Estimates for ideal, clean interfaces

## In (101) (I4/mmm) on top of SiSe2 (010) (Ibam)
ML-r²SCAN+rVV10 results
remark: this method failed a lab check: work of separation
separation work: 0.26 J/m2

## P4/mbm YB4(100) on C2/c NdNbO4(010)
ML-r²SCAN+rVV10 results
remark: this method failed a lab check: work of separation
separation work: 1.55 J/m2

## In(101) on SiC(110) (zinc blende structure)
ML-r²SCAN+rVV10 results
remark: this method failed its lab check
ideal work of separation (W_sep): 1.93 J/m2

## Im-3m Li(110) on R-3c Zr3O(10-11)
ML-r²SCAN+rVV10 results
separation work: 1.72 J/m2

## Pb(001) on AlN(11−20) (wurtzite structure)
ML-r²SCAN+rVV10 results
remark: this method failed its lab check
ideal work of separation (W_sep): 0.68 J/m2

## P4/nmm BaHCl(001) on Fm-3m SnF3(100)
ML-r²SCAN+rVV10 results
separation work: 0.41 J/m2

## Cu2ZnSiS4 (010) (Pmn21) on top of PbZrO3 (011) (Pbam)
ML-r²SCAN+rVV10 results
separation work: 0.6 J/m2

## Ni3Sn4 (100) (C2/m) on top of ZnO (11-20) (P63mc)
ML-r²SCAN+rVV10 results
remark: this method failed a lab check: work of separation
separation work: 1.57 J/m2

## InSe (0001) (P-6m2) on top of MgAl2Se4 (0001) (R-3m)
ML-r²SCAN+rVV10 results
separation work: 0.25 J/m2

## YSi2 (001) (I41/amd) on top of TbZn (100) (Pm-3m)
ML-r²SCAN+rVV10 results
separation work: 2.76 J/m2

## I41/amd Sn(101) on Cmcm TaB(111)
ML-r²SCAN+rVV10 results
separation work: 2.4 J/m2

## P6/mmm MgB2(10-11) on Pnnm RuP2(001)
ML-r²SCAN+rVV10 results
remark: this method failed a lab check: work of separation
separation work: 2.45 J/m2

## Pm-3m LaCd(110) on I4/mmm HfH2(101)
ML-r²SCAN+rVV10 results
separation work: 1.7 J/m2

## FeRh (110) (Pm-3m) on top of CoPt (100) (P4/mmm)
ML-r²SCAN+rVV10 results
separation work: 4.7 J/m2

## LiPd (0001) (P-6m2) on top of Ca3SiO (100) (Pnma)
ML-r²SCAN+rVV10 results
remark: this method failed a lab check: work of separation
separation work: 1.7 J/m2

## MoO2 (001) (P42/mnm) on top of BiGaO3 (100) (Pcca)
ML-r²SCAN+rVV10 results
remark: this method failed a lab check: work of separation
separation work: 1.86 J/m2

## VN (100) (Fm-3m) on top of Cu2ZnGeS4 (001) (I-42m)
ML-r²SCAN+rVV10 results
remark: this method failed a lab check: work of separation
separation work: 0.81 J/m2

## Cmcm VB(001) on P4mm BaTiO3(210)
ML-r²SCAN+rVV10 results
remark: this method failed a lab check: work of separation
separation work: 2.28 J/m2

## MoB (001) (I41/amd) on top of Co2Al9 (001) (P21/c)
ML-r²SCAN+rVV10 results
separation work: 4 J/m2

## R-3c GaF3(01-12) on P63/mmc LiNbO2(0001)
ML-r²SCAN+rVV10 results
separation work: 1.15 J/m2

## HfTe2 (0001) (P-3m1) on top of BaSrTi2O6 (110) (I4mm) [perovskite (100)]
ML-r²SCAN+rVV10 results
remark: this method failed a lab check: work of separation
separation work: 0.46 J/m2

## Be(0001) on Zr-ended SrZrO3(010) (orthorhombic perovskite structure)
ML-r²SCAN+rVV10 results
remark: this method failed a lab check: a work of adhesion's change between two substrates
ideal work of separation (W_sep): 1.22 J/m2

## AuSn (0001) (P63/mmc) on top of Mo (110) (Im-3m)
ML-r²SCAN+rVV10 results
separation work: 3.25 J/m2

## La (001)/In2O3 (0001) (corundum type) stack
ML-r²SCAN+rVV10 results
remark: this method failed a lab check: a work of adhesion's change between two substrates
ideal work of separation (W_sep): 3.23 J/m2